According to ML-DFT (r2SCAN), Ba<sub>2</sub>V<sub>3</sub>Cu<sub>3</sub>S<sub>5</sub>O<sub>5</sub> [R-3m, #166] has a size of the spin polarisation at Fermi level of 93.4 %.
At the ML-r2SCAN+rVV10 level, P63/mcm Hf5Si3(10-10) on P4/mbm Hf3Ge2(100) shows a contact potential of 0.40 eV.
According to ML-DFT (r2SCAN), Y<sub>2</sub>Ti<sub>12</sub>Mn<sub>3</sub>AlCo<sub>5</sub> [Pccm, #49] has an interband ε2 (1 eV) of 35.1.
At the ML-DFT (r2SCAN) level, Ag<sub>6</sub>RhAu<sub>2</sub> [Pnnm, #58] shows a states at Fermi level with spin-orbit coupling of 0.331 per eV per atom.
According to ML-DFT (r2SCAN), Cs2AgCd [Cm] has a permittivity at 633 nm (ε1) of -3.6.
At the ML-r2SCAN with spin–orbit coupling level, LiCeNd<sub>2</sub>S<sub>2</sub>I<sub>4</sub> [P2/m, #10] (remark: 4f levels left out) shows a r2SCAN gap with the coupling of 0.40 eV.
At the ML-DFT (r2SCAN) level, VIrGe [Pnma] shows a vibrational free energy (600 K) of -138 meV/atom.
At the ML-r2SCAN with spin–orbit coupling level, Rb2LaBr8 [C2/m] shows a conduction spin splitting of 0.0 meV.
At the ML-DFT (r2SCAN) level, Nb<sub>7</sub>Li<sub>3</sub> [C2/m, #12] shows a volume of 17.2 Å³ per atom.
At the ML-DFT (r2SCAN) level, ordered Ba<sub>0.5</sub>Ca<sub>0.5</sub>Pd<sub>5</sub> [Pmmm, #47] shows an interband ε2 (1 eV) of 34.6.
According to ML-r2SCAN+rVV10, InGaSeS<sub>2</sub> [Cmc2<sub>1</sub>, #36] (at a temperature of 300 K) has a heat capacity weighted anharmonic linewidth percent of frequency of 1.78.
At the ML-DFT (r2SCAN) level, La<sub>2</sub>Cu<sub>3</sub>ZnAl<sub>4</sub> [P-4m2, #115] shows a reflectance (550 nm) of 52.7 %.